Estimated by a model fitted to DFT

3C-silicon carbide, defect pair of a hafnium-for-carbon substitution and a vanadium-for-carbon substitution | ML-estimated HSE06 hybrid DFT | binding energy (positive if they attract) (between neutral defects) 0.56 eV
Si-I, interstitial Cu atom next to the As-on-Si substitution | ML-estimated HSE06 | complex binding energy, As_Si(+1) + Cu_i(+1) → As_Si–Cu_i(+2) -0.42 eV
polar orthorhombic HfO2, complex of a Cd atom occupying a Hf site and Lu substituting for Hf | surrogate HSE06 | binding energy of the pair in charge state -3 -0.26 eV
α-Al2O3 [R-3c], nearest-neighbor pair of W substituting for Al and Ti in place of one Al atom | ML-HSE06 | association energy for Ti_Al(0) + W_Al(0) → Ti_Al–W_Al(0) 0.52 eV
wurtzite AlN, first-neighbour pair formed by one Mn atom in an interstitial position and Si occupying one Al site | estimated HSE06 | binding energy of the pair in charge state +3 -1.11 eV
α-quartz SiO2, K_i-O_i complex | ML-HSE06 | binding energy for E_F pinned at the valence band's top -0.76 eV
monoclinic Ga2O3, Li on Ga's site next to interstitial Cu | estimated HSE06 | pair binding energy (Li_Ga(-1) + Cu_i(+2) → Li_Ga–Cu_i(+1)) 2.34 eV
HfZrO4 [Pc], nearest-neighbour configuration of the F interstitial and substitutional N on the O site, an ordered alloy | ML-HSE06 | binding energy for all-neutral constituents 1.73 eV